Read every value below as a machine-learned estimate of what the stated method would give, not as a calculation or measurement. Some random noise has been added.

Estimated neutral complex binding energy for the nearest-neighbour pair of the N interstitial and the Zr_i defect in ZnO (P63mc) (ML-estimated HSE06): 4.2 eV.
When the B_i defect at the ZrCr2/Si(001) interface (remark: an idealized interface) is treated with ML-estimated r2SCAN, the segregation energy (best interface site versus semiconductor bulk, negative values favour pile-up) is about -3.7 eV.
This section concerns substitutional Ca on the Y site directly beside one Si atom in place of a host O atom in bixbyite Y2O3, whose association energy (energy released on pairing, with all species neutral) in ML-estimated HSE06 is 1.0 eV.
The ML-estimated r2SCAN functional places the dopant segregation energy (positive if the dopant prefers the semiconductor interior to every interface site) for one B atom in an interstitial position where Mo3Ga meets Si(111) (remark: an idealized interface) at -3.00 eV.
In the ML-estimated r2SCAN+rVV10 description of the Rh(111)/Si3N4(0001) (α-silicon nitride structure) interface after the addition of an amount of B equivalent to 0.11 ML (remark: this method failed its lab check), the film-substrate work of separation (including relaxation, with the impurity remaining on the surface where it is more stable) is 2.7 J/m2.
